# Neural-network predictions (not calculations)

Formula & Theory & Remark & Estimated Tauc gap [eV] \\
\hline
a-Al$_2$O$_3$-HfO$_2$-SiO$_2$ (molar ratio 38.9:43.1:18.1) & ML-r²SCAN with HSE06's shift & a learned potential made the glass; this method failed a lab check & 5.9 \\
a-HfO$_2$-Ta$_2$O$_5$-Y$_2$O$_3$ (molar ratio 77.3:17.8:4.9) & ML-r²SCAN with HSE06's shift & a learned potential made the glass; this method failed a lab check & 5.0 \\
a-Sb$_{84}$Ge$_{16}$ & ML-r²SCAN with HSE06's shift & a learned potential made the glass; this method failed a lab check & 0.3 \\
a-Ge$_{55}$Si$_{23}$S$_{15}$Zr$_7$ & ML-r²SCAN with HSE06's shift & a learned potential made the glass; this method failed a lab check & 0.9 \\
amorphous Ti80Al20 oxide & ML-r²SCAN with HSE06's shift & a learned potential made the glass; this method failed a lab check & 4.1 \\
amorphous Cr54Al46 oxide & ML-r²SCAN with HSE06's shift & a learned potential made the glass; this method failed a lab check & 3.8 \\
a-SnO$_2$-ZrO$_2$-In$_2$O$_3$-Al$_2$O$_3$ (molar ratio 49.1:36.6:7.4:6.9) & ML-r²SCAN with HSE06's shift & a learned potential made the glass; this method failed a lab check & 3.5 \\
amorphous Co65Bi24W11 oxide & ML-r²SCAN with HSE06's shift & a learned potential made the glass; this method failed a lab check & 3.6 \\